Estimates, from a fitted model

ML-estimated refraction index:
Cd₂ZnSi₂O₇ | 1.8
HfSiCO6 | 1.7
NaYSi₂O₆ | 1.6
Zr₄KH₂Se₂N₅ | 2.6
N₂H₁₁.₅Ag₀.₅CuCl₄O₂ | 1.7
Cd₂NaHSe₂O₇ | 1.8
NdSr₂Be₄O₅ (neodymium strontium beryllium oxide) | 2.0
SrBr₂O₇H₂ | 1.7